Output of a DFT surrogate (not simulated directly)

Q: What does ML-r²SCAN with HSE06 band edges give for a substitutional Mg impurity at the Sc site in LaScO₃ in No. 62 (remark: further charges may be stable)?
A: The ε(0/-1) − E_v is 0.70 eV.

Q: What does ML-r2SCAN give for K₃Sn in No. 1?
A: The estimated E_gap is 0.10 eV.

Q: What does ML-r²SCANh give for PaMo₂O₈ in No. 8?
A: The estimated E_gap is 1.57 eV.

Task: estimate the ML-r²SCAN+rVV10 result for Ag(111) in contact with Mo-terminated SrMoO₃(001) (remark: this method failed a lab check).
Answer: work of separation (WoS) 1.26 J/m²

Task: estimate the ML-r2SCAN result for CaMnPF in No. 129 (T/K = 300).
Answer: κ_L (isotopically pure) 8.1 W/m·K

Q: What does ML-r2SCAN give for ZrPt₉Zn₂ in No. 123?
A: The plasma frequency is 4.44 eV.

Q: What does ML-r2SCAN give for La2CoZn4 in P4/nmm?
A: The plasma frequency is 2.52 eV.

Task: estimate the ML-r²SCAN+rVV10 result for bilayer Bi2S3 (remark: this method failed a lab check).
Answer: interlayer separation energy 0.271 J/m²

Task: estimate the ML-r²SCAN+rVV10 result for C₁₀H₁₄N₃MnO₅S in No. 2.
Answer: bulk modulus B 18.4 GPa

Q: What does ML-r²SCAN with HSE06 band edges give for Nd on the Tb site in Cs₂NdTbTe₄ in No. 13 (remark: further charges may be stable; 4f levels left out)?
A: The ε(0/-1) − E_v is 2.11 eV.

Task: estimate the ML-r2SCAN result for K2AuAsS4 in Cm.
Answer: electronic dielectric constant 4.45

Q: What does ML-r2SCAN give for a NbInMnB₂(111) slab in No. 127?
A: The work function φ is 4.32 eV.

Task: estimate the ML-r²SCAN, quasi-harmonic to first order result for Li2CuAl in Pmmm.
Answer: direction-averaged linear expansion coefficient α_L(300 K) computed with the r2SCAN functional 25.2 ppm/K

Task: estimate the ML model of the study of adsorption in HSE06+D4 (starting from r²SCAN's structures) result for a RuTaO₄(110) slab in No. 109.
Answer: adsorption energy of hydrogen from HSE06 with the D4 dispersion correction -1.34 eV

Task: estimate the ML-r²SCAN+rVV10 result for an YAl₁₁N₁₂(210) slab in No. 36.
Answer: specific surface energy 2.28 J/m²

Q: What does ML-r²SCAN+rVV10 give for a Ti₂Sb(011) slab in No. 62?
A: The specific surface energy is 1.61 J/m².

Task: estimate the ML-RPBE result for a Ni₂As(0001) slab in No. 189.
Answer: ΔE_ads(OH) at the RPBE level 0.25 eV

Task: estimate the ML-r2SCAN result for a film of PdSb₂ on β-Ga₂O₃(100).
Answer: areal energy density of the interface 1.43 J/m²

Task: estimate the ML-PBEsol result for RbY3Te4 in P63/mmc.
Answer: modulus of rigidity (G) 21.2 GPa

Task: estimate the ML-HSE06 with spin–orbit coupling result for the Al₀.₆₂₅Ga₀.₃₇₅As₀.₃₇₅P₀.₆₂₅–AlₓGa₁₋ₓAs (x = 0.875) heterointerface grown on GaAs(001) (remark: this method failed a lab check).
Answer: valence band offset (first layer relative to the second layer) -0.05 eV

Q: What does ML-HSE06 give for Ba₂Ag₂HfS₅ in No. 12?
A: The estimated E_gap is 1.30 eV.

Task: estimate the ML-r2SCAN result for Li₆TlSn₃ in No. 47.
Answer: modulus of rigidity (G) 22.6 GPa

Task: estimate the ML-DD-RSH-CAM result for a substitutional Br impurity at the Se site in BGeSe₃ in No. 162 (remark: further charges may be stable).
Answer: ε(+1/0) − E_v 1.55 eV

Task: estimate the ML-r²SCAN+rVV10 result for Ag(111) on Sc-ended ScB2(11−21) (aluminium diboride structure) (remark: this method failed a lab check).
Answer: work of separation (WoS) 1.88 J/m²